LiLa<sub>2</sub>O<sub>6</sub>As (C2, no. 5) by ML-r2SCAN (remark: without LO-TO splitting) -> highest phonon wavenumber at q = 0 (without LO–TO splitting) 820 cm^-1